Output of a DFT surrogate for real and hypothetical materials

ML-hybrid DFT (HSE06) run on Nb2O5 in Ia-3d finished: electronic contribution to the polarizability = 13 Å³ per formula unit
ML-r2SCAN+U and HSE06 run on CrFe3Mg2O8 in R-3m finished: electronic contribution to the polarizability = 18 Å³ per formula unit
ML-hybrid DFT (HSE06) run on Cd3Ga2Te6 in P6_3/mmc finished: electronic contribution to the polarizability = 65 Å³ per formula unit
ML-hybrid DFT (HSE06) run on AgO7Si2Ta in P4bm finished: electronic contribution to the polarizability = 15 Å³ per formula unit